These calculated values have been blurred a little, so none is exact.

For the conduction-band offset (top layer minus the bottom layer) for an AlOCl/InOBr heterobilayer, the approximate r2SCAN+rVV10 with HSE06 band edges value is 3.14 eV.
Going by approximate r2SCAN+rVV10 with HSE06 band edges, the conduction-band offset (top layer minus the bottom layer) for PtSeTe on WS2 should be 0.14 eV.
As for a BiTeCl/PtO₂ heterobilayer, the conduction-band offset (top layer minus the bottom layer) with approximate r2SCAN+rVV10 with HSE06 band edges comes out at -0.56 eV.
Within approximate r2SCAN+rVV10 with HSE06 band edges, the conduction-band offset (top layer minus the bottom layer) for an In2Se3-down/In2Se3-up heterobilayer (remark: unreliable, as it has next to no gap) comes to 1.63 eV.
For the conduction-band offset (top layer minus the bottom layer) of a HfSe₂/MoSi₂N₄ heterobilayer, approximate r2SCAN+rVV10 with HSE06 band edges yields -0.5 eV.
With approximate r2SCAN+rVV10 with HSE06 band edges, the conduction-band offset (top layer minus the bottom layer) for a PtSeS/PtTeS heterobilayer is -0.22 eV.
With the approximate r2SCAN+rVV10 with HSE06 band edges functional, the conduction-band offset (top layer minus the bottom layer) for HgI2 on MoS2 works out to about -0.1 eV.
